Surrogate-model predictions

1. Cu3Au(111) on MgWO4(010) (wolframite structure): ML-estimated r²SCAN+rVV10 (remark: this method failed a lab check: a work of adhesion's change between two substrates) work of separation 0.67 J/m²
2. RuAl (111)/hexagonal ZnS (0001)B: ML-estimated r²SCAN+rVV10 (remark: this method failed a lab check: work of separation) work of separation 2.32 J/m²
3. MoP (10-10)/WSi2 (001): ML-estimated r²SCAN+rVV10 work of separation 3.22 J/m²
4. Pd (111)/Zr2Se (100): ML-estimated r²SCAN+rVV10 work of separation 3.22 J/m²
5. Sn (100)/Ni2Ge (001): ML-estimated r²SCAN+rVV10 work of separation 3.01 J/m²
6. Sr (111)/B-terminated NbB2 (0001) interface: ML-estimated r²SCAN+rVV10 (remark: this method has passed no lab check, and failed one on pairs that react) work of separation 2.82 J/m²
7. CaTiO3 (001)/Bi2S3 (100): ML-estimated r²SCAN+rVV10 work of separation 0.63 J/m²
8. Ga (001)/Mo2N (100): ML-estimated r²SCAN+rVV10 work of separation 2.53 J/m²
9. monoclinic MoO2 (10-1)/RbLuS2 (10-14): ML-estimated r²SCAN+rVV10 (remark: this method failed a lab check: work of separation) work of separation 0.57 J/m²
10. YB2 (10-11)/Pm (0001): ML-estimated r²SCAN+rVV10 work of separation 2.43 J/m²
11. NaErS2 (10-14)/Ca3Ti2O7 (100): ML-estimated r²SCAN+rVV10 work of separation 1.26 J/m²
12. P31c Ge3N4(10-10) on Fm-3m NaCl(100): ML-estimated r²SCAN+rVV10 work of separation 0.79 J/m²
13. TiN (100)/ErMg (110): ML-estimated r²SCAN+rVV10 work of separation 2.06 J/m²
14. TiW (100) [bcc (100)]/Zr2Si (001): ML-estimated r²SCAN+rVV10 work of separation 4.41 J/m²
15. PaN (100)/bcc W (110): ML-estimated r²SCAN+rVV10 work of separation 3.25 J/m²
16. ilmenite-type CaSnO3 (10-14)/AlGaAs2 (100) [zincblende (110)]: ML-estimated r²SCAN+rVV10 work of separation 1.82 J/m²